The ML-estimated thermal conductivity k of Ca3.36La0.64Bi3 has a value of 0.37 W/(m K).

The ML-estimated band gap of Na3PS3 has a value of 2.94 eV.

The ML-estimated band gap of HfBr4 has a value of 2.92 eV.

The ML-estimated bulk modulus of P2Sn3 has a value of 47.4 GPa.

The ML-estimated in-plane lattice constant of YZnAs (P6_3/mmc) has a value of 3.93 Å.

The ML-estimated in-plane lattice constant of CeMnGe3 (I4mm) has a value of 4.37 Å.

The ML-estimated volume per atom V₀ of PrNbV0.01As0.99O has a value of 18.16 Å³.

The ML-estimated elastic constant C44 of Sm2Ti2S7 has a value of 58 GPa.

The ML-estimated volume per atom V₀ of Cs3P7Sr2O21 has a value of 16.53 Å³.

The ML-estimated band gap of K0.01Li0.99ZnAsS4 has a value of 1.99 eV.

The ML-estimated formation energy of NaScBi6Te11 has a value of -0.41 eV atom⁻¹.

The ML-estimated lattice thermal conductivity of SrZn2Bi2 has a value of 4.30 W/m·K.